These calculated values have been blurred a little, so none is exact.

[approximate r²SCAN+rVV10 with HSE06 band edges] The E<sub>v</sub>(BiBrTe) - E<sub>v</sub>(ZrNI) for the ZrNI/BiBrTe vdW heterojunction (remark: this method failed a lab check: barrier for holes) is about -0.3 eV.
The approximate HSE data give the E<sub>b</sub> (> 0 is attractive) for neutral pair from neutral constituents for a gallium–niobium defect pair (Ga<sub>Sn</sub>–Nb<sub>Sn</sub>) in tetragonal rutile tin(IV) oxide as 2.7 eV.
Evaluating the work of interfacial separation per unit area for the NaTaO<sub>3</sub>(010)–Pt(001) interface (remark: this method failed a lab check: a work of adhesion's change between two substrates) with approximate r²SCAN+rVV10 gives about 0.99 J m⁻².
Using approximate r²SCAN, we find that the interface segregation energy E<sub>seg</sub> with respect to bulk Si for the Ge/Si(110) heterojunction with S on an interfacial Ge or Si site (1.59×10¹⁴ cm⁻²) is about -0.20 eV.
The predicted hole injection barrier for the ZrNi/6H-SiC(0001) interface (remark: this method failed its lab check), using approximate r²SCAN with HSE06 band edges, is 1.7 eV.
Note that the approximate HSE metastable charge-state transition level (0/−) under the CBM for a germanium–oxygen defect pair (Ge<sub>Al</sub>–O<sub>N</sub>) in wurtzite aluminium nitride (P6<sub>3</sub>mc) is about 0.16 eV.
The approximate r²SCAN diffusivity activation energy E<sub>A</sub> for rhodium-vacancy-assisted migration of rhodium-site germanium in fcc elemental rhodium (Fm-3m) is 2.83 eV.
The approximate PBE0 result for the charge-state transition level (−/2−) referenced to the VBM of Li on Zn's site next to a vacancy of Zn in wurtzite ZnO (P63mc) is 1.04 eV.
Estimated interface separation energy for a film of monoclinic Nb<sub>2</sub>Se(001) on SiO<sub>2</sub>(100) (P4<sub>1</sub>2<sub>1</sub>2) (remark: this method failed a lab check: work of separation) (approximate r²SCAN+rVV10): 1.37 J m⁻².
